Properties predicted by machine learning (not calculations):

ML-DFT (r2SCAN) run on Fr3Lu2Tl3Sb4O12 in R3 finished: hole effective mass mp* = 1.9 m₀
ML-DFT (r2SCAN) run on RbNa2PaO4 in I-42m finished: hole effective mass mp* = 3 m₀
ML-r2SCAN+rVV10 run on Sn(SBO)F in Pnma finished: hole effective mass mp* = 0.9 m₀
ML-DFT (r2SCAN) run on KC2(PO4)3 in Pbcn finished: hole effective mass mp* = 13 m₀
ML-r2SCAN+rVV10 run on FeH23C27Cl3O3 in C2/m finished: hole effective mass mp* = 26 m₀
ML-DFT (r2SCAN) run on cesium cobalt silver hydride Cs2CoAgH6 in P-3m1 finished: hole effective mass mp* = 20 m₀
ML-r2SCAN+rVV10 run on francium cerium copper sulfide FrCeCuS3 in Cmcm finished: hole effective mass mp* = 2.4 m₀
ML-r2SCAN+rVV10 run on nickel thorium sulfide NiTh2S5 in P21/c finished: hole effective mass mp* = 1.6 m₀
ML-DFT (r2SCAN) run on calcium mercury oxide CaHg2O3 in Cmcm finished: hole effective mass mp* = 1.7 m₀
ML-r2SCAN+rVV10 run on rubidium strontium protactinium selenide Rb2SrPaSe4 in P2/m finished: hole effective mass mp* = 14 m₀
ML-r2SCAN+rVV10 run on SrZr2GeSe11 in P1 finished: hole effective mass mp* = 1.5 m₀
ML-DFT (r2SCAN) run on In2ZrF6 in P-3m1 finished: hole effective mass mp* = 0.7 m₀
ML-r2SCAN+rVV10 run on C10H10Cl6Br2O2U in P-1 finished: hole effective mass mp* = 12 m₀
ML-r2SCAN+rVV10 run on Li-Ca-Mg-Bi compound Li2Ca3Mg2Bi4 in P-3m1 finished: hole effective mass mp* = 0.26 m₀
ML-r2SCAN+U+rVV10 run on Na3AgCl6 in C2/c finished: hole effective mass mp* = 6 m₀
ML-DFT (r2SCAN) run on Cs3Rb3IrRhF14 in P4/mbm finished: hole effective mass mp* = 25 m₀
ML-r2SCAN+rVV10 run on rubidium potassium yttrium chloride Rb2KYCl6 in P21/c finished: hole effective mass mp* = 16 m₀
ML-r2SCAN+rVV10 run on Cs2GeCl4 in Fdd2 finished: hole effective mass mp* = 2.1 m₀
ML-r2SCAN+rVV10 run on Pt2SeS3 in C2/m finished: hole effective mass mp* = 1.3 m₀
ML-DFT (r2SCAN) run on ScIn(AsO4)2 in I-4m2 finished: hole effective mass mp* = 3.1 m₀
ML-r2SCAN+rVV10 run on Tl3YSb2S6 in P-1 finished: hole effective mass mp* = 0.8 m₀
ML-r2SCAN+U run on thallium zinc silver fluoride TlZn2Ag3F12 in C2/c finished: hole effective mass mp* = 9 m₀
ML-r2SCAN+rVV10 run on Na-Li-Ca-Bi compound Na6Li3Ca3Bi5 in Cmcm finished: hole effective mass mp* = 0.4 m₀
ML-r2SCAN+U run on Sr2CrTaO6 in I4/m finished: hole effective mass mp* = 4 m₀
ML-DFT (r2SCAN) run on K2GeN2 in C2/m finished: hole effective mass mp* = 4 m₀
ML-DFT (r2SCAN) run on lithium zinc gallium arsenide Li3Zn3GaAs4 in P-43m finished: hole effective mass mp* = 0.3 m₀
ML-DFT (r2SCAN) run on BaSbMgF7 in P21/c finished: hole effective mass mp* = 8 m₀
ML-DFT (r2SCAN) run on tantalum aluminum zinc oxide Ta6Al6ZnO19 in P6322 finished: hole effective mass mp* = 1.8 m₀
ML-r2SCAN+U+rVV10 run on TiGeMo3F18 in C2/m finished: hole effective mass mp* = 14 m₀
ML-DFT (r2SCAN) run on barium cobalt nitride Ba6CoN5 in P63/mcm finished: hole effective mass mp* = 3.1 m₀
ML-r2SCAN+rVV10 run on Ce2H2N6 in P21/c finished: hole effective mass mp* = 2.4 m₀
ML-DFT (r2SCAN) run on La2O2(O2) in C2/m finished: hole effective mass mp* = 2.5 m₀